crystal & space group & case & method & remark & result \\
\hline
K3ScSb2 & Ibam & Sc vacancy, in the growth that favours it most & ML-r²SCAN+rVV10 with HSE06 band edges & further charges may be stable & formation energy with the Fermi level at midgap 1.6 eV \\
rhombohedral MgPSe$_3$(0001) grown on monoclinic Lu$_2$WO$_6$(001) & - & - & ML-r²SCAN+rVV10 & this method failed a lab check & W$_{sep}$ 0.4 J/m2 \\
Ba$_2$CaCdCu$_2$O$_6$ & P$\bar{3}$, trigonal & - & ML-r²SCAN & - & hole effective mass 1.1 m_e \\
Ba2PdPt2 & P63/mmc & - & ML-r²SCAN & - & plasma energy ħω_p 2.0 eV \\
amorphous boron zinc oxide (Zn/(B+Zn) = 0.41) & - & - & ML-r²SCAN with HSE06's shift & a learned potential made the glass; this method failed a lab check & predicted Tauc gap energy E$_T$ 4.8 eV \\
HfP$_4$ScTi$_2$ & P2/m, monoclinic & - & ML-r²SCAN & - & shear modulus G 86 GPa \\
amorphous tungsten tin zinc oxide (Sn/(W+Sn+Zn) = 0.29, Zn/(W+Sn+Zn) = 0.28) & - & - & ML-r²SCAN+rVV10 & a learned potential made the glass & formation energy E$_f$ -2.0 eV atom⁻¹ \\
NaRb$_2$Se$_4$Ta & Fddd, orthorhombic & - & ML-r²SCAN+rVV10 & - & hole effective mass 1.9 m_e \\
Hf$_2$InMn$_2$ & Cmmm, orthorhombic & indium–hafnium anti-site defect pair, charge: 0 & ML-r²SCAN & - & ΔE for site exchange of a nearby atom pair 1.2 eV \\
In$_3$LaSe$_6$ & C2, monoclinic & - & ML-r²SCAN & - & bulk modulus K 32 GPa \\
Rh$_6$TaZn & P$\bar{6}$m2, hexagonal & - & ML-r²SCAN & - & bulk modulus K 257 GPa \\
a-As-Te (47 at.% Te, balance As) & - & - & ML-r²SCAN with HSE06's shift & a learned potential made the glass; this method failed a lab check & predicted Tauc gap energy E$_T$ 0.7 eV \\
YZnInTe3 & P21/m & - & ML-r²SCAN+rVV10 & - & hole effective mass 0.5 m_e \\
AgSn/amorphous silica & - & - & ML-r²SCAN & a learned potential made the glass & W$_{sep}$ (unrelaxed) 0.0 J/m2 \\
F$_{18}$GeNi$_3$Sn$_2$ & P$\bar{6}$, hexagonal & - & ML-r²SCAN+U & without LO-TO splitting & highest phonon wavenumber at q = 0 (without LO–TO splitting) 677 cm-1 \\
Pd2Si on GaAs(001) & - & - & ML-r²SCAN & - & interface energy 1.1 J/m2 \\
FrNdBaSe3 & Cmcm & - & ML-r²SCAN+rVV10 & without LO-TO splitting & highest phonon wavenumber at q = 0 (without LO–TO splitting) 173 cm-1 \\
Ge$_{0.8125}$Si$_{0.1875}$–Ga$_{0.0625}$In$_{0.9375}$As heterointerface on GaSb(001) & - & - & ML-HSE06 + SOC & this method failed a lab check & conduction band offset ΔE$_c$ (positive if lower in the first layer) -0.2 eV \\
Ta$_3$Ni/amorphous hafnium oxide & - & - & ML-r²SCAN & a learned potential made the glass; this method failed a lab check & WF_eff 3.8 eV \\
FN$_3$Ni & P$\bar{6}$m2, hexagonal & - & ML-PBE0 & - & high-frequency dielectric constant 2.6 \\
R-3m AgScO2(0001) on Pnma LaYO3(001) & - & - & ML-r²SCAN+rVV10 with HSE06 band edges & - & valence band offset ΔE$_v$ (positive if lower in the substrate) 1.0 eV \\
single-layer h-BN in contact with HfSiS & - & - & ML-r²SCAN+rVV10 & - & W$_{ad}$ (unrelaxed) 0.3 J/m2 \\
BiMg$_2$Pd & Pmma, orthorhombic & (102) facet & ML-r²SCAN & - & WF 3.9 eV \\
palladium dioxide & P$\bar{3}$m1, trigonal & - & ML-HSE06 & - & predicted VBM–CBM gap 2.4 eV \\
amorphous Ge8Se71Te21 & - & - & ML-r²SCAN with HSE06's shift & a learned potential made the glass; this method failed a lab check & predicted Tauc gap energy E$_T$ 1.1 eV \\
Hf8O15 & Imm2 & (010) surface & ML-r²SCAN+rVV10 & - & ionization potential (IP) 3.9 eV \\
a-SiO$_2$/(Ca,Tb)O$_x$/a-HfO$_2$ (Ca:Tb = 50:50 in the interlayer) & - & - & ML-r²SCAN & a learned potential made the glass; this method failed a lab check; the HfO2 is largely crystalline & threshold voltage shift -0.68 V \\
a-As-Te-Sb (40 at.% Te and 5 at.% Sb, balance As) & - & - & an ML model of a learned potential & - & ρ$_{mass}$ 5.3 g/cm3 \\
Ag$_3$NiPd$_6$ & P2$_1$/c, monoclinic & - & ML-HSE06 & - & predicted VBM–CBM gap 0.0 eV \\
amorphous silicon calcium oxide (Ca/(Si+Ca) = 0.5) & - & - & ML-r²SCAN+rVV10 & a learned potential made the glass & Young's modulus (Y) 72 GPa \\
Ca$_5$Ir$_2$O$_{25}$Pb$_5$Si$_3$ & C2/c, monoclinic & - & ML-PBE0 & - & high-frequency dielectric constant 4.7 \\
F$_6$LiRu & R$\bar{3}$, rhombohedral & - & ML-HSE06 & - & predicted VBM–CBM gap 3.6 eV \\